# ML estimates

Si$_3$N$_4$(0001) (α-silicon nitride type) with a Re(0001) overlayer by ML-r²SCAN+rVV10 with HSE06 band edges -> electron barrier height 3.95 eV
fluorite-type SrF$_2$(111) with a Ni(001) overlayer by ML-r²SCAN+rVV10 with HSE06 band edges -> electron barrier height 3.34 eV
In$_2$O$_3$(11$\bar{2}$0) (corundum type) with a Rh(001) overlayer by ML-r²SCAN+rVV10 with HSE06 band edges -> electron barrier height -0.25 eV
BaO-terminated cubic perovskite-type BaZrO$_3$(001) with a RuAl(110) overlayer by ML-r²SCAN+rVV10 with HSE06 band edges -> electron barrier height 1.66 eV
Rh(111) on NaCl(110) (rock salt structure) by ML-r²SCAN+rVV10 with HSE06 band edges -> electron barrier height 2.81 eV
lithium niobate-type LiTaO$_3$(11$\bar{2}$0) with a V(110) overlayer by ML-r²SCAN+rVV10 with HSE06 band edges -> electron barrier height 0.94 eV
Al$_2$O$_3$(11$\bar{2}$0) (corundum type) with a Ce(001) overlayer by ML-r²SCAN+rVV10 with HSE06 band edges -> electron barrier height 2.57 eV
X2 oxyorthosilicate-type Y$_2$SiO$_5$($\bar{1}$11) with a Pt(001) overlayer by ML-r²SCAN+rVV10 with HSE06 band edges -> electron barrier height 3.81 eV
rhombohedral perovskite-type LaAlO$_3$(11$\bar{2}$0) with an Au(111) overlayer by ML-r²SCAN+rVV10 with HSE06 band edges -> electron barrier height 2.12 eV
Fe(110) on Sr-ended SrHfO3(101) (orthorhombic perovskite structure) by ML-r²SCAN+rVV10 with HSE06 band edges -> electron barrier height 1.97 eV
ZrO$_2$(101) (tetragonal zirconia type) with an Os(0001) overlayer by ML-r²SCAN+rVV10 with HSE06 band edges -> electron barrier height 2.18 eV
orthorhombic perovskite-type SrSnO$_3$(001) with a W(110) overlayer by ML-r²SCAN+rVV10 with HSE06 band edges -> electron barrier height -0.13 eV